Properties predicted by machine learning for real and hypothetical materials (not simulated directly).

Calculations on CoYbFe2 (space group P4/mmm) with ML-r2SCAN yield a Fermi-level density of states of 1.12 per eV per atom. Calculations on Al₆In₅Fe (space group Immm) with ML-r2SCAN yield a second-order elastic constant C12 of 44 GPa. Calculations on Co₃Ge₁₀Pt₂ (space group I4̄m2) with ML-r2SCAN yield a logarithmic derivative of the magnetic moment with respect to volume of 5.53. Calculations on PtFe₃Zr₂ (space group P6₃/mmc) with ML-r2SCAN yield a ρλ along the worst axis of 25.0 ×10⁻¹⁶ Ω m².